Values estimated by a neural network for possibly hypothetical materials (not simulated directly).

| crystal | space group | case | functional | remark | result |
|---|---|---|---|---|---|
| C₁₂H₁₄I₆N₂ | P1̄ | - | ML-r2SCAN | - | K_0 10 GPa |
| Al₄BaO₇ | Pnma | Li substitutional on O (Li_O) | ML-HSE06 | further charges may be stable | (-/0) CTL above the VBM 5.6 eV |
| Ti3Ga on AlN(0001) | - | - | ML-r2SCAN | - | interfacial energy 1.0 J/m² |
| GaP(110) [F4̄3m] on BaAgP(101̄0) [P6₃/mmc] | - | - | ML-r²SCAN+rVV10 | this method failed a lab check | work of separation 0.7 J/m² |